# Surrogate-model predictions for known or invented materials

With ML-r2SCAN with HSE06 band edges, we obtain for a S dopant on a Te site (S_Te) in zinc blende BeTe (at the allowed chemical potentials that minimize its formation energy) (remark: further charges may be stable) a midgap formation energy of 0.65 eV.